Approximate values: calculated results with some random noise added.

The migration barrier in the (0 0 1) plane that approximate DFT-HSE06 assigns to the Si–vacancy pair moving on the La sublattice in hexagonal lanthanum oxide (q = -2) (remark: The lowest form's or the saddle's largest moves, in the smaller cell and then in HSE06, add up to over 0.8 Å, so HSE06's value is less sure) is 2.44 eV.
Q: What is the approximate HSE06+SOC conduction band lineup (second layer measured from the first layer) for the junction between In0.25Al0.75P and AlAs0.1875P0.8125, (110) orientation, at the in-plane lattice constant of GaAs? A: about 0.03 eV.
The approximate DFT-r2SCAN data give the diffusion activation energy for the Au–vacancy pair moving on the Ir sublattice in fcc iridium as about 3.88 eV.
The approximate DFT-r2SCAN trap level Et − Ev (-/3-) for a defect pair of the N self-interstitial and a B-for-Al substitution in wurtzite aluminum nitride (P6_3mc) (remark: the host may rearrange around B_Al–N_i(-3); B_Al–N_i(-3) may not be converged) is 5.0 eV.
Checked the approximate DFT-HSE06 E_bind (positive = bound) for EF at the CBM for a defect pair of a vacant Si site and an Al-for-Si substitution in 4H-silicon carbide (remark: Al_Si–v_Si(-4) may not be converged; Al_Si–v_Si can rearrange into a lower defect; v_Si(-4) may not be converged; v_Si can rearrange into a lower defect) and got about -1.4 eV.
The approximate DFT-HSE06 data give the highest transition state energy for dopant hopping for Sn migration by the vacancy mechanism in ZnO (P63mc, wurtzite, on Zn's site, paired with a vacancy of Zn, charge 0) as 1.9 eV.
Checked the approximate DFT-HSE06 E_bind (positive = bound) for Hf_Ge[+] + Va_Ge[0] ⇌ (Hf_Ge-Va_Ge)[+] for Hf on Ge's site next to a vacancy of Ge in alpha-quartz GeO2 (P3121) (remark: the host may rearrange around Hf_Ge–v_Ge(+1); v_Ge can rearrange into a lower defect) and got 1.90 eV.
Method: approximate DFT-HSE06; property: trap depth Ec − Et (0/-); structure: a defect pair of C in an interstitial position and a substitutional Ge impurity in diamond cubic silicon; value: 0.15 eV.
Approximate DFT-HSE06 predicts the trap level Et − Ev (+/0) for a defect pair of a Mg-for-Si substitution and a Ge-for-Si substitution in beta-silicon nitride (remark: the host may rearrange around Ge_Si–Mg_Si(+1)) to be about 0.18 eV.
The table lists the approximate DFT-r2SCAN energy of segregation per defect for a Σ5(310) grain boundary in Cu, second form, with O in hole 2 and S for its tight atom as -1.40 eV.
For a defect pair of a Zr-for-La substitution and a Sr-for-La substitution in A-type lanthanum oxide (remark: a level of Zr_La(0) may be missing), the E_bind (positive = bound) for neutral defects at the approximate DFT-HSE06 level of theory is about 4.57 eV.
The approximate DFT-r2SCAN prediction for the E(solute at interface) − E(solute in bulk GaSb) of InAs on (001) GaSb with Al substitution for Ga at the interface (sheet concentration of 1.33×10¹⁴ atoms/cm²) is about 0.0 eV.
According to approximate DFT-HSE06, the E_bind (positive = bound) for neutral defects for a defect pair of a S-for-C substitution and C on the Si site in 4H-silicon carbide (P6_3mc) (remark: C_Si–S_C can rearrange into a lower defect) equals 1.73 eV.
For a system consisting of a defect pair of a vacant Al site and a Mg-for-Al substitution in rhombohedral lanthanum aluminate (R-3c) (remark: the host may rearrange around Mg_Al–v_Al(0)), the approximate DFT-HSE06 trap depth Ec − Et (0/2-) is 3.73 eV.
